| Crystal | Space group | Theory | Birefringence Δn at 589 nm |
|---|---|---|---|
| Na4Zn6SiSnAs8 | No. 21 | ML-r2SCAN+rVV10 shifted to the HSE06 gap | 0.3 |
| Cu2Se3O12 | No. 148 | ML-r2SCAN shifted to the HSE06 gap | 0.15 |
| Cr2NiBaS8 | No. 148 | ML-r2SCAN+U shifted to the HSE06 gap | 0.4 |
| Sm2RaO4 | No. 62 | ML-r2SCAN shifted to the HSE06 gap | 0.03 |
| RhSrPb2O6 | No. 12 | ML-r2SCAN shifted to the HSE06 gap | 1.1 |
| (CaF2)(C2O4) | P-1 | ML-r2SCAN+rVV10 shifted to the HSE06 gap | 0.20 |
| Cu2S3O12 | No. 148 | ML-r2SCAN shifted to the HSE06 gap | 0.3 |
| CaSrBr2F2 | No. 129 | ML-r2SCAN shifted to the HSE06 gap | 0.04 |